PdSnSe (#29) was studied in ML-r2SCAN meta-GGA, where its sum of IR intensities equals 805 km/mol. Mg14ZnNiO16 (Pmmm) was studied in ML-r2SCAN+U and HSE06, where its sum of IR intensities equals 18138 km/mol. NiSO₄ (#62) was studied in ML-r2SCAN+U and HSE06, where its sum of IR intensities equals 4026 km/mol. K2Mo2O7 (C2/c) was studied in ML-r2SCAN meta-GGA, where its sum of IR intensities equals 5799 km/mol. Within ML-r2SCAN+rVV10 and r2SCAN, CsRb(BF₄)₂ (#81) is found to have a sum of IR intensities of 3731 km/mol. SrInPO (#84) was studied in ML-r2SCAN meta-GGA, where its sum of IR intensities equals 2388 km/mol. Within ML-r2SCAN+U and HSE06, MgSc₂WO₆ (#1) is found to have a sum of IR intensities of 9954 km/mol. Within ML-PBEsol+U, Te₂O₃ (#15) is found to have a sum of IR intensities of 4952 km/mol. Ba₂MnSbP (#11) was studied in ML-r2SCAN+rVV10 and r2SCAN, where its sum of IR intensities equals 1543 km/mol. LiI (#63) was studied in ML-r2SCAN+rVV10 and r2SCAN, where its sum of IR intensities equals 511 km/mol. Within ML-r2SCAN meta-GGA, Ag₃CrO₄F (#215) is found to have a sum of IR intensities of 4286 km/mol. Within ML-PBEsol+U, Ba3W2O7 (Fmmm) is found to have a sum of IR intensities of 11562 km/mol.